# ML estimates for known or invented materials

Calculations on a (210)-oriented surface of beryllium telluride BeTe2 (Pa-3, #205) with ML-r2SCAN meta-GGA yield a surface energy of 0.17 J/m².